Machine-learning estimates for possibly hypothetical materials:

- Ta2IrTe6 (space group C2/m), (31-2) surface: ML-r²SCAN WF 4.86 eV
- Mg2Ni2Bi (space group P4/mbm, No. 127): ML-r²SCAN Drude plasma frequency 4.97 eV
- amorphous 81.5MgO·8.7Y2O3·9.8HfO2: ML-r²SCAN (remark: a learned potential made the glass) ε(0) 13.1
- bilayer TaTe2: ML-r²SCAN+rVV10 (remark: this method failed a lab check) separation work 0.413 J m-2
- In24PaV7O56 (space group Fmm2, No. 42): ML-r²SCAN (remark: without LO-TO splitting) highest phonon wavenumber at q = 0 (without LO–TO splitting) 862 1/cm
- SrY3Pt24Au4 (space group P4/mmm, No. 123): ML-r²SCAN shear modulus 57 GPa
- K4SnTe2S2 (space group Pnma): ML-r²SCAN+rVV10 average electron effective mass 0.56 m0
- amorphous Hf35La26Si22Sr17 oxide: ML-r²SCAN (remark: a learned potential made the glass) ε(0) 15.5
- Ag2ThF8 (space group C2/m, No. 12): ML-r²SCAN+rVV10 average electron effective mass 6.0 m0
- Dy (10-10) on zinc-blende BN (110): ML-r²SCAN+rVV10 (remark: this method failed a lab check) interface separation energy 2.12 J m-2
- VCdAsO6 (space group P21): ML-r²SCAN predicted band-gap energy 2.38 eV
- Sr2Ni6Si3 (space group P-62m, No. 189), (30-31) face: ML-r²SCAN surface formation energy 1.29 J m-2
- InCo2AsC3N3O6 (space group P-1): ML-HSE predicted band-gap energy 3.52 eV
- YScCdSe4 (space group C2221, No. 20): ML-r²SCAN+rVV10 predicted band-gap energy 1.16 eV
- Cu2CdSnSe2S2 (space group C2, No. 5), F incorporated on the S sublattice (F_S), under the most favorable growth conditions for the defect: ML-r²SCAN with HSE06 band edges (remark: further charges may be stable) defect formation energy E^f for a mid-gap Fermi level 1.03 eV
- ZnIn2Te4 (100) on top of NaInS2 (10-14): ML-r²SCAN+rVV10 with HSE06 band edges hole barrier from ZnIn2Te4 into NaInS2 0.11 eV